Machine-learning estimates, not calculations

Within ML-estimated r2SCAN+rVV10, a film of orthorhombic Cu2SnTe3(010) on cubic Xe(111) (remark: this method failed a lab check: work of separation) is found to have a work of separation of 0.15 J/m². a film of ZrSi2-type HfGe2(010) on cubic Xe(111) was studied in ML-estimated r2SCAN+rVV10 (remark: this method failed a lab check: work of separation), where its work of separation equals 0.3 J/m². a film of hexagonal C(0001) on α-Mg3Sb2(0001) was studied in ML-estimated r2SCAN+rVV10 (remark: this method failed a lab check: work of separation), where its work of separation equals 0.36 J/m². Within ML-estimated r2SCAN+rVV10, a film of tetragonal Ta2B(101) on hexagonal Al5C3N(0001) (remark: this method failed a lab check: work of separation) is found to have a work of separation of 2.7 J/m². a film of cubic HfN(100) on monoclinic LuNbO4(110) was studied in ML-estimated r2SCAN+rVV10 (remark: this method failed a lab check: work of separation), where its work of separation equals 1.51 J/m². Within ML-estimated r2SCAN+rVV10, a film of bcc Cs(100) on cubic Nb3Sn(100) is found to have a work of separation of 0.84 J/m². Ce(111) on Mg-ended KMgF3(001) (cubic perovskite structure) was studied in ML-estimated r2SCAN+rVV10 (remark: this method failed a lab check: a work of adhesion's change between two substrates), where its work of separation equals 0.74 J/m². a film of hexagonal SrAgP(10-10) on cubic SrS(100) was studied in ML-estimated r2SCAN+rVV10, where its work of separation equals 0.69 J/m². Fm-3m YH2(110) on Pm-3n Nb3Pt(110) was studied in ML-estimated r2SCAN+rVV10, where its work of separation equals 2.72 J/m². a film of orthorhombic Ti9Se2(010) on cubic YIr2(100) was studied in ML-estimated r2SCAN+rVV10, where its work of separation equals 3.1 J/m². Within ML-estimated r2SCAN+rVV10, a film of orthorhombic Cr3C2(001) on α-Ti3AlC2(0001) is found to have a work of separation of 4.91 J/m². Within ML-estimated r2SCAN+rVV10, a film of monoclinic Sr2Ru3O10(100) on wurtz-stannite AgCd2GaS4(110) (remark: this method failed a lab check: work of separation) is found to have a work of separation of 0.45 J/m².